Machine-learning estimates, not calculations

InGaZnO4 (space group P2/m), Sn on In's site next to Sr on In's site, an ordered alloy
functional: ML-HSE06
binding energy ((Sn_In–Sr_In)× formed from Sn_In• + Sr_In′, energy cost of separating the pair): 0.4 eV

zinc-blende SiGe (space group F-43m), O on Ge's site next to P on Ge's site, an ordered alloy
functional: surrogate HSE06
binding energy ((O_Ge–P_Ge)′ formed from O_Ge′′ + P_Ge•, energy cost of separating the pair): 1.12 eV

bixbyite In₂O₃, complex of a substitutional Ga impurity at the O site and a substitutional Ca impurity at the In site
functional: estimated HSE06
binding energy ((Ca_In–Ga_O)× formed from Ca_In′ + Ga_O•, energy cost of separating the pair): 0.89 eV

rhombohedral LaAlO₃ (space group R-3c, #167), complex of a substitutional Sn impurity at the Al site and an Al antisite on the La site
functional: ML-estimated HSE06
binding energy ((Al_La–Sn_Al)••• formed from Al_La•• + Sn_Al•, energy cost of separating the pair): 0.02 eV